an ML model of a learned potential gives non-crystalline gallium-silicon-arsenic-tellurium-selenium (9 at.% Ga, 4 at.% Si, 64 at.% As, 9 at.% Te and 14 at.% Se) a density of 4.66 g/cm³.